Neural-network predictions for materials that may not exist.

crystal	space group	system	functional	result
Sr₂Zn₂Al	Immm, orthorhombic	neutral strontium vacancy, Sr-rich	ML-r2SCAN	E_form 1.8 eV
PrSnGe	Cmcm, orthorhombic	-	ML-r2SCAN	electron-phonon resistivity at 300 K 26 μΩ-cm